Neural-network predictions for possibly hypothetical materials

We ran ML-r2SCAN with HSE06 band edges on Bi on Zr's site in CaBi2ZrS6 (P21/c) (remark: further charges may be stable) and found that its (0/1-) acceptor level above the valence band is 0.29 eV.
When triclinic SrGe2O4 (P-1) (at 300 K) is calculated with ML-DFT-r2SCAN, the κL (isotopically pure) is 4.4 W/(m K).
When the (10-17) face of rhombohedral rubidium potassium lanthanum fluoride RbK2LaF6 (R3) is calculated with ML-DFT-r2SCAN, the specific surface energy is 0.31 J/m^2.
We ran ML-DFT-r2SCAN on the (001) surface of Cu2CoGaSe4 (I-42m) and found that its IP is 5.09 eV.
We ran ML-r2SCAN with HSE06's shift on Si28.5B12.8O23.5N35.2 glass (remark: a learned potential made the glass; this method failed a lab check) and found that its estimated Eg (Tauc) is 4.83 eV.
When Si33.6Al2.9O46.9N16.5 glass is calculated with ML-DFT-r2SCAN (remark: a learned potential made the glass), the estimated Eg including tail states is 3.95 eV.
When a potassium monovacancy (v_K) in monoclinic potassium vanadium trioxide (Cm) is calculated with ML-DFT-HSE06 (remark: further charges may be stable), the (0/1-) acceptor level above the valence band is 0.90 eV.
When monoclinic antimony(V) chloride (C2/c) is calculated with ML-r2SCAN+rVV10 (remark: without LO-TO splitting), the maximum zone-center phonon frequency (no LO-TO splitting) is 375 cm^-1.
When Mg2La/CdS(000-1) is calculated with ML-DFT-r2SCAN, the interfacial energy is -2.65 J/m^2.
We ran ML-r2SCAN+rVV10 on the (0001) face of rhombohedral BaSb2Te4 (R-3m) and found that its IP is 5.40 eV.
We ran ML-r2SCAN+rVV10 with HSE06 band edges on Sr3SiO5(101) with a MoP2(010) overlayer (remark: this method failed a lab check) and found that its n-SBH is 2.49 eV.
We ran ML-r2SCAN+rVV10 on tetragonal erbium gallium arsenide ErGaAs2 (I-42d) and found that its isotopically pure average lattice thermal conductivity at room temperature (r2SCAN, BTE) is 1.83 W/(m K).
We ran ML-DFT-r2SCAN on the (0001) surface of Hf3Ta2C5 (R-3m) and found that its E_vac − EF is 3.57 eV.
We ran ML-r2SCAN+U and HSE06 on SrCdSn2F8 (P-1) and found that its total (electronic + ionic) dielectric constant is 17.5.
When an oxygen monovacancy (V_O) in tetragonal trichromium tetroxide (P42/mbc) is calculated with ML-r2SCAN with HSE06 band edges (remark: further charges may be stable), the (0/1-) acceptor level above the valence band is 2.34 eV.
When the (100) face of monoclinic phosphorus(V) oxide (C2/c) (from the bulk band edges) is calculated with ML-DFT-r2SCAN, the IP is 9.80 eV.
When Au4Si (C2221) is calculated with ML-DFT-r2SCAN, the plasma energy is 3.00 eV.
We ran ML-r2SCAN+rVV10 on the (02-21) face of rhombohedral phosphorus(III) chloride (R3c) and found that its specific surface energy is 0.11 J/m^2.
When monoclinic manganese platinum bromide Mn2PtBr8 (C2/m) is calculated with ML-r2SCAN+U, the ΔEf is -0.79 eV/atom.
When orthorhombic TiPoO4 (Cmc21) is calculated with ML-DFT-r2SCAN, the effective mass of electrons is 1.51 m0.
We ran ML-r2SCAN+rVV10 on P21/c MoO2(100) on F-43m BN(100), fit 2 (remark: this method failed a lab check) and found that its work of separation is 3.38 J/m^2.
We ran ML-r2SCAN with HSE06 band edges on a substitutional erbium impurity at the bismuth site (Er_Bi) in mullite-type Bi2Al4O9 (in the growth that favours it most) (remark: further charges may be stable) and found that its formation energy (EF = Eg/2) is 1.14 eV.
We ran ML-r2SCAN with HSE06 band edges on a substitutional scandium impurity at the silver site (Sc_Ag) in orthorhombic AgBiSCl2 (Cmcm) (remark: further charges may be stable) and found that its (1+/0) donor level above the valence band is 1.81 eV.
When BiPSe6S6 (P-42m) is calculated with ML-r2SCAN+rVV10, the G-modulus is 6.1 GPa.